Machine-learning estimates, not calculations

Compound & Theory & Remark & Work of separation W_sep [J/m2] \\
\hline
P6/mmm LaCu2(10-10) on P212121 Ag2GeO3(010) & ML-r2SCAN+rVV10 & this method failed a lab check: work of separation & 3.41 \\
SrPd2(100) on an Ir2Si(100) substrate & ML-r2SCAN+rVV10 & - & 2.99 \\
NiAl(110)/TiO2(001) (brookite type) & ML-r2SCAN+rVV10 & this method failed a lab check: a work of adhesion's change between two substrates & 1.29 \\
Ga(001) on a Nb3Sn(100) substrate & ML-r2SCAN+rVV10 & - & 3.24 \\
Pm-3m NdZn(110) on Fm-3m Pd(111) & ML-r2SCAN+rVV10 & - & 3.81 \\
Pb(110) on a W5Si3(110) substrate & ML-r2SCAN+rVV10 & - & 2.09 \\
MgWO4(110) on a CaMgC2O6(10-14) substrate & ML-r2SCAN+rVV10 & - & 1.16 \\
SrHg(111) on a Pd2Si(0001) substrate & ML-r2SCAN+rVV10 & - & 1.96 \\
Ta2Se3(10-1) on a Li2CeP2(0001) substrate & ML-r2SCAN+rVV10 & this method failed a lab check: work of separation & 0.41 \\
Co2B(110) on a RbHoSe2(0001) substrate & ML-r2SCAN+rVV10 & this method failed a lab check: work of separation & 0.46 \\
Ni2Ge(100) on a zinc-blende BN(100) substrate & ML-r2SCAN+rVV10 & this method failed a lab check: work of separation & 2.99 \\
YGe(010) on a NiB(010) substrate & ML-r2SCAN+rVV10 & - & 2.42 \\
Cmcm Pd3S(001) on Pnma NdGaO3(100) & ML-r2SCAN+rVV10 & this method failed a lab check: work of separation & 1.49 \\
AgMg(110)/B-terminated aluminium diboride-structured TiB2(0001) & ML-r2SCAN+rVV10 & this method has passed no lab check, and failed one on pairs that react & 3.14 \\
Ag3Sn(100) on a VFeSb(110) substrate & ML-r2SCAN+rVV10 & this method failed a lab check: work of separation & 2.17 \\
I4/mcm Nb5Si3(110) on P63/mmc Be(0001) & ML-r2SCAN+rVV10 & - & 3.42 \\
Pnma TiSi(110) on Fm-3m SrO(100) & ML-r2SCAN+rVV10 & this method failed a lab check: work of separation & 1.08 \\
Ag2F(10-10) on an Au(111) substrate & ML-r2SCAN+rVV10 & - & 1.43 \\
Os(0001) on a BaSnO3(100) substrate & ML-r2SCAN+rVV10 & this method failed a lab check: work of separation & 2.31 \\
Pd3Sn(111) on a TaS2(0001) substrate & ML-r2SCAN+rVV10 & - & 1.39 \\
Cr(110)/matlockite-structured LaOCl(001) & ML-r2SCAN+rVV10 & this method failed a lab check: a work of adhesion's change between two substrates & 0.74 \\
Bi(0001)/CrB-structured VB(111) & ML-r2SCAN+rVV10 & this method has passed no lab check, and failed one on pairs that react & 1.23 \\
P-3m1 ZrTe2(0001) on P42/nmc Nb4O5(101) & ML-r2SCAN+rVV10 & - & 1.17 \\
InAs(100) on a HfPdSn(100) substrate & ML-r2SCAN+rVV10 & - & 2.47 \\